To the reader: each result here is what a machine-learned model estimates the named functional would give, not a calculation or measurement. Some random noise has been added.

In estimated HSE06, the pair binding energy (neutral charge states, negative if unbound) associated with a pair of adjacent defects in orthorhombic Si2N2O comprising interstitial Ti and Co on the N sublattice is 3.4 eV.
Evaluating the pair stabilization energy (energy saved by combining two neutral defects into a neutral complex) for the nearest-neighbour configuration of Te at a site normally held by O and Sb at a site normally held by N in Si2N2O (Cmc21) with estimated HSE06 gives 0.4 eV.
The estimated HSE06 value of the defect-defect binding energy for bixbyite Y2O3 with one vanadium atom in place of a host Y atom sitting right next to the Cl_O substitutional defect (remark: all defects neutral) is 0.1 eV.
For the incremental binding energy (separate cluster and interstitial minus the combined complex, all neutral) for the defect in Si (Fd-3m) made by adding Ti at an interstitial site to a dopant-vacancy complex of composition Te4V, the estimated HSE06 value is 0.1 eV.
With estimated HSE06, the pairwise binding energy for Ca on the Si sublattice and the Au-on-Si substitution in adjacent positions in the SiGe lattice (remark: all defects neutral) is 0.7 eV.
System: the O_i defect in the first coordination shell of vanadium on the Ge sublattice in rutile GeO2; functional: estimated HSE06; neutral complex binding energy: 2.2 eV.
Q: What is the estimated r2SCAN impurity-modified work of separation for rock salt-type ZrC(110) covered first with O at 2/3 monolayer coverage and then with Mo(110) (remark: not checked against measurements)? A: 2.5 J/m2.
Estimated HSE06 predicts the binding energy (drop in energy from two distant neutral defects to one neutral pair) for the first-neighbour pair formed by one Sc atom in place of a host Te atom and an adsorbed Co atom in monolayer MoTe2 to be about 1.4 eV.
